Estimated by a model fitted to DFT

HfO2 (Pca21), iron atom at an interstitial site paired with a Ni_i interstitial by estimated HSE06 (remark: shallow levels aren't counted) → 0/-1 ionization level above the VBM 5.25 eV
monoclinic ZrO2 (P21/c), complex of a F atom occupying an O site and a Li_Zr substitution by estimated HSE06 (remark: shallow levels aren't counted) → ε(+1/0) referenced to the valence band edge 0.84 eV
α-quartz GeO2, Cl interstitial immediately neighbouring the C_i defect by ML-HSE06 (remark: shallow levels aren't counted) → ε(+3/+1) − E_V 1.55 eV
beta-Si3N4 (P63/m), I on N's site next to interstitial H by ML-HSE06 (remark: shallow levels aren't counted) → ε(+1/-1) referenced to the valence band edge 4.39 eV